Formula; Space group; Functional; Average linear CTE at room temperature (r2SCAN) [ppm/°C]
cubic MgK6F8; No. 225; ML-r²SCAN, quasi-harmonic to first order; 29